Estimates for ideal, clean interfaces

Pt<sub>2</sub>Si<sub>3</sub>(10-10)/Fe(100) | ML-predicted r²SCAN+rVV10 | work of separation per unit area 3.93 J/m²
LaPt<sub>2</sub>(110)/MgSc<sub>2</sub>S<sub>4</sub>(110) | ML-predicted r²SCAN+rVV10 (remark: this method failed a lab check: work of separation) | work of separation per unit area 2 J/m²